# A fitted model's guesses for possibly hypothetical materials

ML-r2SCAN+rVV10 with HSE06 band edges gives cubic BaS (100) on top of orthorhombic MgB₇ (010) a ΔEv (BaS relative to MgB₇) of -1.6 eV. ML-r2SCAN with HSE06's shift gives a-SiNaBOx (Si:Na:B = 57:31:12) (remark: a learned potential made the glass; this method failed a lab check) a predicted Tauc-plot optical bandgap of 6.2 eV. ML-r²SCAN predicts that the YbCr₂Si₂(001) surface (space group I4/mmm, no. 139) has a surface energy γ of 1.8 J m⁻². ML-r²SCAN gives an isolated Ga solute atom in Cu (space group Fm3̄m, no. 225) an enthalpy of solution from the pure element of -0.4 eV. ML-r²SCAN predicts that NaNbO₂ (space group P6₃/mmc, no. 194) has a static relative permittivity of 11. ML-r2SCAN+rVV10 with HSE06 band edges gives zircon-type TaBO₄ (100) on top of rhombohedral CuInO₂ (011̄2) a ΔEv (TaBO₄ relative to CuInO₂) of -2.2 eV. ML-HSE06 predicts that ordered LiYBiI₄.₅Cl₁.₅ (space group Cmmm, no. 65) has a predicted band gap Eg of 1.4 eV. ML-r²SCAN gives ordered AcAl₀.₂₅Ga₀.₇₅N₂ (space group P2₁, no. 4) an electron effective mass m* of 0.4 mₑ.